Machine-learning estimates, not calculations

{"compound": "Fm-3m TmN(100) on Cmce P(010)", "method": "surrogate r²SCAN+rVV10", "ideal work of separation (W_sep) [J m⁻²]": 0.7}
{"compound": "VTc(100) (Pm-3m)/PbS(110) (Fm-3m)", "method": "surrogate r²SCAN+rVV10", "remark": "this method failed a lab check: work of separation", "ideal work of separation (W_sep) [J m⁻²]": 2.78}
{"compound": "LaH2(111) (Fm-3m)/Ti9Se2(100) (Pbam)", "method": "surrogate r²SCAN+rVV10", "ideal work of separation (W_sep) [J m⁻²]": 1.91}
{"compound": "HoHg(110) (Pm-3m)/LaAlO3(10-14) (R-3c)", "method": "surrogate r²SCAN+rVV10", "remark": "this method failed a lab check: work of separation", "ideal work of separation (W_sep) [J m⁻²]": 2.09}